ML-r2SCAN+rVV10 predicts that Pm-3m TbHg(111) on Pnma YF3(010) (remark: this method failed a lab check) has a separation work of 0.84 J/m^2. ML-r2SCAN meta-GGA predicts that the (110) surface of Sb3Co2 (I4/mmm) has an electron work function of 4.59 eV. ML-r2SCAN meta-GGA predicts that K7RbTa4O14 (P21) has a valence-band hole effective mass of 25.3 mₑ. ML-r2SCAN on a learned potential's paths predicts that oxygen vacancy migration in LaNbO₄ (lanthanum niobium oxide) (P2₁/c) (ion charge: -2, path: the easiest) has a migration barrier of 0.46 eV.